Estimates for ideal, clean interfaces

compound	theory	remark	result
V(110) bonded to CrB-type YSi(010)	ML-r2SCAN+rVV10	this method has passed no lab check, and failed one on pairs that react	ideal work of separation (W_sep) 2.63 J m⁻²
CuAu(101) on ZnWO4(010) (wolframite structure)	ML-r2SCAN+rVV10	this method failed a lab check: a work of adhesion's change between two substrates	ideal work of separation (W_sep) 0.76 J m⁻²
Zr5Si3(10-10) [P63/mcm] deposited on CuInS2(110) [I-42d]	ML-r2SCAN+rVV10	this method failed a lab check: work of separation	separation work 2.76 J m⁻²
Pnma Cr3C(010) on Pm-3m SrMg(111)	ML-r2SCAN+rVV10	-	separation work 2.6 J m⁻²
IrSi(011) [Pnma] deposited on HoS(100) [Fm-3m]	ML-r2SCAN+rVV10	-	separation work 1.9 J m⁻²
NdCd(100) [Pm-3m] deposited on CaF2(111) [Fm-3m]	ML-r2SCAN+rVV10	this method failed a lab check: work of separation	separation work 0.52 J m⁻²
Zr2InN(0001) [P63/mmc] deposited on TaTe4(100) [P4/mcc]	ML-r2SCAN+rVV10	-	separation work 2.22 J m⁻²
InP(100) [F-43m] deposited on MoS2(0001) [P63/mmc]	ML-r2SCAN+rVV10	-	separation work 0.29 J m⁻²